TaTl3WSeS5 [P-1] by ML-DFT (r2SCAN) => hole mass 1.10 m_e
In₂CrPuO₈ [Cmmm] by ML-DFT (r2SCAN) => hole mass 2.50 m_e
AgZnF₄ [P2₁/c] by ML-DFT (r2SCAN) => hole mass 7.2 m_e
Ag7CuGa8Se8S8 [P1] by ML-DFT (r2SCAN) => hole mass 1.21 m_e